Machine-learning estimates, not calculations

orthorhombic Zn2SnO4(100) [spinel (110)]/cubic CdSe(110) / surrogate r2SCAN+rVV10 / work of separation W_sep 1 J/m²
interface between Cu(001) and KCl(001) / surrogate r2SCAN+rVV10 (remark: this method failed a lab check: a work of adhesion's change between two substrates) / work of separation W_sep 0.4 J/m²
fcc Cu(100)/tetragonal TaAs(103) / surrogate r2SCAN+rVV10 / work of separation W_sep 2.42 J/m²
body-centered cubic Nb(111)/orthorhombic Fe3C(010) / surrogate r2SCAN+rVV10 / work of separation W_sep 4.65 J/m²
cubic Ca(110)/orthorhombic CdP2(100) / surrogate r2SCAN+rVV10 (remark: this method failed a lab check: work of separation) / work of separation W_sep 1.71 J/m²
Fd-3m Si(100) on I4/mcm Ba3TiS5(001) / surrogate r2SCAN+rVV10 / work of separation W_sep 1.1 J/m²
interface between Ca(001) and YSi(111) / surrogate r2SCAN+rVV10 (remark: this method has passed no lab check, and failed one on pairs that react) / work of separation W_sep 1.28 J/m²
cubic Sc3InN(110)/cubic AlAs(110) / surrogate r2SCAN+rVV10 (remark: this method failed a lab check: work of separation) / work of separation W_sep 1.62 J/m²
B2 YbIn(110)/monoclinic Ni3Sn4(100) / surrogate r2SCAN+rVV10 / work of separation W_sep 2.53 J/m²
tetragonal CdZnTe2(100) [zincblende (110)]/tetragonal HgCdTe2(100) [zincblende (110)] / surrogate r2SCAN+rVV10 / work of separation W_sep 0.78 J/m²
L21 Co2MnGe(100)/hexagonal LaCu2(10-11) / surrogate r2SCAN+rVV10 / work of separation W_sep 3.31 J/m²
Im-3m Nb(110) on Fm-3m Yb(100) / surrogate r2SCAN+rVV10 / work of separation W_sep 2.19 J/m²
tetragonal TaRu(110)/orthorhombic SrBi2Ta2O9(100) / surrogate r2SCAN+rVV10 (remark: this method failed a lab check: work of separation) / work of separation W_sep 3.37 J/m²
tetragonal Pt2Si(112)/rhombohedral RbTmO2(10-11) / surrogate r2SCAN+rVV10 (remark: this method failed a lab check: work of separation) / work of separation W_sep 0.78 J/m²
P63/mcm Hf5Al3N(10-10) on Cmce CoGe2(201) / surrogate r2SCAN+rVV10 / work of separation W_sep 3.09 J/m²
interface between CuAu(101) and AlF3(10−10) / surrogate r2SCAN+rVV10 (remark: this method failed a lab check: a work of adhesion's change between two substrates) / work of separation W_sep 0.3 J/m²
tetragonal SrGa4(112)/B2 NdCd(100) / surrogate r2SCAN+rVV10 / work of separation W_sep 1.96 J/m²
TaN(11-20) [P-62m]/hexagonal close-packed Lu(10-11) / surrogate r2SCAN+rVV10 / work of separation W_sep 3.97 J/m²
Fd-3m ZnRh2O4(110) on P6222 CrSi2(10-10) / surrogate r2SCAN+rVV10 / work of separation W_sep 4.31 J/m²
interface between Cu(111) and NbN(110) / surrogate r2SCAN+rVV10 (remark: this method has passed no lab check, and failed one on pairs that react) / work of separation W_sep 2.95 J/m²
Cc Cu2SnS3(010) on I-42d CuGaSe2(110) / surrogate r2SCAN+rVV10 / work of separation W_sep 1.26 J/m²
hexagonal Zr5Al3C(10-10)/cubic Na2Se(110) / surrogate r2SCAN+rVV10 (remark: this method failed a lab check: work of separation) / work of separation W_sep 1.05 J/m²
tetragonal Sr2Nb5O9(001)/CsCl-type ErMg(100) / surrogate r2SCAN+rVV10 / work of separation W_sep 2.53 J/m²
P-1 HfZrO4(101) [baddeleyite (-101)] on P3121 Se(10-10) / surrogate r2SCAN+rVV10 / work of separation W_sep 0.53 J/m²
Pnma PtSi(100) on Fd-3m YNi2(100) / surrogate r2SCAN+rVV10 / work of separation W_sep 3.94 J/m²
cubic TaN(100)/orthorhombic GeSe(001) / surrogate r2SCAN+rVV10 (remark: this method failed a lab check: work of separation) / work of separation W_sep 0.89 J/m²
face-centered cubic Pt(100)/anti-ThCr2Si2-type Gd2BiO2(001) / surrogate r2SCAN+rVV10 / work of separation W_sep 4.2 J/m²
P21/c Bi2O3(10-1) on I4/mmm Ba2ZrO4(110) / surrogate r2SCAN+rVV10 / work of separation W_sep 0.53 J/m²
rhombohedral NaRhO2(10-14)/cubic RbHgF3(110) / surrogate r2SCAN+rVV10 / work of separation W_sep 1.01 J/m²
monoclinic Ni3Sn4(100)/cubic V3Si(111) / surrogate r2SCAN+rVV10 / work of separation W_sep 3.73 J/m²
cubic BaSnO3(110)/cubic perovskite KMgH3(110) / surrogate r2SCAN+rVV10 / work of separation W_sep 2.51 J/m²
cubic Mo3Ga(111)/orthorhombic Cu2GeTe3(101) / surrogate r2SCAN+rVV10 / work of separation W_sep 3.26 J/m²